Surrogate-model predictions

1. monoclinic ZrO2, pair made of a substitutional Al impurity at the Zr site and a K interstitial: surrogate DFT-HSE06 binding energy of the complex ((Al_Zr–K_i)^0 from Al_Zr^- + K_i^+, energy released on pairing) 0.97 eV
2. ferroelectric orthorhombic HfO2, pair made of a substitutional W impurity at the Hf site and a Cu interstitial: surrogate DFT-HSE06 binding energy of the complex ((W_Hf–Cu_i)^3+ from W_Hf^2+ + Cu_i^+, energy released on pairing) 0.2 eV
3. 3C-SiC, interstitial Ni (Ni_i) diffusion, 2+ charge state: surrogate DFT-r2SCAN migration barrier 2.79 eV